Machine-learning estimates, not calculations

1. hexagonal La2O3 in P-3m1, C on O's site next to Zn on La's site: ML-estimated hybrid DFT (HSE06) (remark: shallow levels aren't counted) (+/−) charge transition level above the VBM 3.43 eV
2. wurtzite AlN in P63mc, hexagonal, beryllium-chlorine pair (Be_Al–Cl_i): surrogate hybrid DFT (HSE06) (remark: shallow levels aren't counted) (0/−) charge transition level above the VBM 3.96 eV
3. monoclinic HfO2 in P21/c, P on O's site next to Sc on Hf's site: ML-estimated hybrid DFT (HSE06) (remark: shallow levels aren't counted) (0/2−) charge transition level above the VBM 2.83 eV
4. bixbyite In2O3 in Ia-3, Ca on In's site next to S on O's site: ML-predicted hybrid DFT (HSE06) (remark: shallow levels aren't counted) (5+/3+) charge transition level above the VBM 1.11 eV